These notes report only estimates from a machine-learned model of what the named methods would give, not calculations or measurements. Some random noise has been added.

Evaluating the complex binding energy for neutral defects (positive = bound) for a N atom occupying a Si lattice site complexed with a Na atom occupying a Ge lattice site in zinc-blende Si0.5Ge0.5 (modeled as an ordered alloy) with ML-estimated HSE06 gives 2.9 eV.
The entry for a vacancy with two C and one P on neighbouring lattice sites in diamond-cubic germanium (remark: all defects neutral) records the ML-estimated HSE06 total vacancy-dopant binding energy as 1.7 eV.
Our ML-estimated HSE06 estimate of the pairing energy (neutral pair from neutral constituents, positive if bound) for the Na-Re pair (Na_Zn–Re_Zn) in wurtzite zinc oxide (#186) is about 3.4 eV.
The interfacial segregation energy for an extra Cu atom between lattice sites at the Er5Si3/Ge(111) interface (remark: an idealized interface), according to ML-estimated r2SCAN, is -2.1 eV.
The short answer is that the ML-estimated HSE06 defect-pair binding energy for one W atom adsorbed on the sheet directly beside a vacant Mo site in MoTe2 monolayer (remark: all defects neutral) is 3.7 eV.
As for Mn on Ge's site next to interstitial Na in zinc-blende SiGe (F-43m, an ordered alloy), the pairing energy (positive = bound) for neutral defects with ML-estimated HSE06 comes out at 1.37 eV.
For Pd(111) deposited over S impurities at 1.1e15 cm⁻² on BeAl2O4(100) (remark: this method failed a lab check: a work of adhesion's change between two substrates), ML-estimated r²SCAN+rVV10 gives the relaxed separation work as 0.8 J m-2.
When AgMg(110) bonded to Si-ended Ti3SiC2(0001) with an amount of B equivalent to 2/3 ML in between (remark: not checked against measurements) is treated with ML-estimated r2SCAN, the relaxed work of adhesion is about 1.5 J m-2.
For BaSO4(100) covered first with B at an areal density of 4.3 nm^-2 and then with Au(111) (remark: this method failed a lab check: a work of adhesion's change between two substrates), the relaxed work of separation (cost per unit area of detaching the film, with the impurity on the more favourable face) expected from ML-estimated r²SCAN+rVV10 is 0.6 J m-2.
Result for Sn(100)/VC(110) with H at 10.3 atoms per nm² between film and substrate (remark: not checked against measurements), ML-estimated r2SCAN level, relaxed interfacial work of separation: about 0.44 J m-2.
What does ML-estimated r2SCAN give for the relaxed adhesion energy (work per area to split the interface, minimized over which surface keeps the impurity) of the interface between Cu(001) and baddeleyite-structured HfO2(-111) containing Cl at a coverage of 0.86 ML (remark: not checked against measurements)? 0.13 J m-2.
The ML-estimated r2SCAN segregation energy per dopant atom for a single C atom replacing Si at the junction of RuO2 and Si(110) (remark: an idealized interface) is about -0.3 eV.
